Learned estimates of DFT results for possibly hypothetical materials (not calculations):

formula, symmetry, functional, predicted bandgap [eV]
monoclinic Mo₃O₄(OH)₂, "P2₁/c, no. 14", ML-HSE06, 1.89
monoclinic HgGaO₂, "P2/m, no. 10", ML-HSE06, 1.48
Cs3Zn4NbS8, P-4, ML-HSE06, 2.37
triclinic Gd₂Nb₃Tl₃H₂I₁₃Br₉, "P1̄, no. 2", ML-DD-r2SCANH with spin-orbit coupling, 2.14